A fitted model's guesses for known or invented materials.

When the PbHfO3/SrHfO3 heterojunction, strained to BaZrO3 (001) is calculated with an ML model of a dielectric-dependent hybrid + spin-orbit coupling (remark: this method failed a lab check), the valence band lineup (PbHfO3 measured from SrHfO3) is 1.13 eV.